Approximate values from a learned model for possibly hypothetical materials (not calculations)

Ba3SiO4Br2 (space group P-1) was studied in ML-r2SCAN meta-GGA, where its predicted band gap equals 4.91 eV. amorphous Zn53Mg36Si11 oxide was studied in ML-r2SCAN meta-GGA (remark: a learned potential made the glass), where its static dielectric constant equals 10.4. Within ML-r2SCAN+rVV10 with HSE06 band edges, Ni (111) on a CaCO3 (10−14) substrate is found to have an electron barrier of 3.71 eV. Within ML-GGA-PBEsol, orthorhombic KTb3O5 (space group Pmmm, no. 47) is found to have a bulk modulus of 88 GPa. Within ML-r2SCAN meta-GGA, the (110) surface plane of monoclinic InAl2Cl7 (space group C2, no. 5) is found to have a surface energy of 0.05 J/m2. HfAg2Zr (space group Pmmn) was studied in ML-r2SCAN meta-GGA, where its plasma frequency equals 3.46 eV. orthorhombic Rb2HoF5 (space group Pnma, no. 62) was studied in ML-r2SCAN0, where its electronic permittivity equals 2.04. The (12-1) surface plane of triclinic Zr15SnO32 (space group P1, no. 1) (from the bulk band edges) was studied in ML-HSE06 hybrid DFT, where its ionization energy equals 7.74 eV.